A fitted model's guesses

compound & symmetry & system & functional & remark & result \\
\hline
La$_{0.83}$Zr$_{0.17}$O$_x$N$_y$ glass (N/(N+O) = 0.32) & - & - & ML-r2SCAN with HSE06's shift & a learned potential made the glass; this method failed a lab check & estimated Tauc bandgap E$_g$ 3.0 eV \\
Sc$_2$Ba$_2$Se$_5$ & Pnna & Sc vacancy migration, ion charge: 2, path: the easiest & ML-HSE06 on a learned potential's paths & - & migration energy barrier 1.3 eV \\
TiN(001) on top of PbWO$_4$(001) & - & - & ML-r2SCAN+rVV10 with HSE06 band edges & - & barrier height Φ$_{Bn}$ 0.6 eV \\
bilayer Ca2CoO2Cl2 & - & - & ML-r2SCAN+rVV10 & this method failed a lab check & work of separation W$_{sep}$ 0.33 J/m² \\
Ni$_4$Mg$_2$P$_3$O$_{12}$ & R-3c & - & ML-r2SCAN+U & - & shear elastic modulus 67 GPa \\
amorphous Fe51Ni23Ta26 & - & - & ML-r2SCAN meta-GGA & a learned potential made the glass & mass density ρ$_m$ 11.3 g/cc \\
La$_{24}$H$_{28}$Nd$_2$S$_{26}$ & P-1 & - & ML-r2SCAN+rVV10 & - & K$_0$ 69 GPa \\
Y$_2$C$_3$O$_9$ & I2$_1$3 & H in an interstitial position & ML-r2SCAN with HSE06 band edges & further charges may be stable & donor level (0/+) above E$_v$ 4.5 eV \\
ScCu2Ga on 3C-SiC(001) & - & - & ML-r2SCAN with HSE06 band edges & this method failed a lab check & barrier height Φ$_{Bn}$ 0.3 eV \\
ML SnSe/Cu(100) interface & - & - & ML-r2SCAN+rVV10 with HSE06 band edges & this method failed a lab check & barrier height Φ$_{Bn}$ 0.6 eV \\
Co(0001) on top of BP(110) & - & - & ML-r2SCAN+rVV10 with HSE06 band edges & - & barrier height Φ$_{Bn}$ 1.3 eV \\
SiC(110) (F-43m) contacted by In(101) (I4/mmm) & - & - & ML-r2SCAN+rVV10 with HSE06 band edges & this method failed a lab check & barrier height Φ$_{Bn}$ 0.6 eV \\
(01-3) Cd$_2$Mn$_{10}$Cs$_2$GeS$_4$O$_6$ surface & P-1 & from the bulk band edges & ML-r2SCAN meta-GGA & - & E$_{vac}$ − E$_{VBM}$ 3.9 eV \\
ordered Cd$_{0.5}$Mg$_{0.5}$Te & P-4m2 & cadmium–magnesium anti-site defect pair, charge: 0 & ML-r2SCAN+rVV10 & - & close anti-site pair energy 0.0 eV \\
Fm-3m CsF(110) on I4/mmm Sr4As2O(001) & - & - & ML-r2SCAN+rVV10 with HSE06 band edges & - & valence band offset E$_v$(CsF) − E$_v$(Sr$_4$As$_2$O) -5.2 eV \\
ZrTlRbTe$_2$O & P2$_1$/c & - & ML-r2SCAN meta-GGA & - & estimated band-gap energy 1.4 eV \\
Zr13Cd4B22 & P-6 & - & ML-r2SCAN meta-GGA & - & shear elastic modulus 135 GPa \\
N$_8$H$_{12}$O$_4$Se & P2$_1$ & - & ML-r2SCAN+rVV10 & - & m$_h$* 12 m_0 \\
amorphous Ta0.8Hf0.2O2.4 on InAs & - & - & ML-r2SCAN with hybrid band edges & a learned potential made the glass; this method failed a lab check & conduction band offset (Ta$_{0.8}$Hf$_{0.2}$O$_{2.4}$ relative to InAs) 2.7 eV \\
(021) ZrNi$_3$O$_5$ surface & Cm & from the bulk band edges & ML-HSE06 hybrid DFT & - & E$_{vac}$ − E$_{VBM}$ 6.2 eV \\
(101) ZnSrSe$_2$ surface & Pnma & - & ML-r2SCAN meta-GGA & - & surface energy γ 0.4 J/m² \\
Pt$_3$Mg$_2$O$_8$ & Fmmm & - & ML-r2SCAN and HSE06 & - & clamped-ion dielectric permittivity ε(∞) 5.0 \\
Ag(001) on top of Al$_2$SiO$_5$(101) & - & - & ML-r2SCAN+rVV10 & this method failed a lab check & W$_{sep}$ 0.6 J/m² \\
Mo$_6$ScSiP$_3$ & P-6 & - & ML-DFT (PBEsol) & - & electron-phonon resistivity at 300 K 87 uOhm cm \\
Ga$_5$Pt$_3$Ca & Cmcm & - & ML-r2SCAN meta-GGA & - & plasma energy ħω_p 4.6 eV \\
crystalline SrWC2 on amorphous ZrO2 & - & - & ML-r2SCAN meta-GGA & a learned potential made the glass & unrelaxed W$_{ad}$ 2.5 J/m² \\
amorphous Hf66Al25Ti5Si4 oxide & - & - & ML-r2SCAN with HSE06's shift & a learned potential made the glass; this method failed a lab check & estimated Tauc bandgap E$_g$ 4.5 eV \\
Nb3Sb(AsO4)6 & R3 & - & ML-r2SCAN meta-GGA & - & static ε$_r$ 17 \\
(130) Cr$_2$P surface & Imm2 & - & ML-r2SCAN meta-GGA & - & work function φ 4.3 eV \\
SiSe$_2$ & P2$_1$/c & As substitutional on Se, at the allowed chemical potentials that minimize its formation energy & ML-r2SCAN+rVV10 with HSE06 band edges & further charges may be stable & formation energy (E$_F$ = E$_g$/2) 1.0 eV \\
(015) Al$_6$Pd$_5$Ni surface & Immm & - & ML-r2SCAN meta-GGA & - & surface energy γ 1.5 J/m² \\
(10-11) RuInO$_3$ surface & R-3 & from the bulk band edges & ML-r2SCAN meta-GGA & - & E$_{vac}$ − E$_{VBM}$ 4.9 eV \\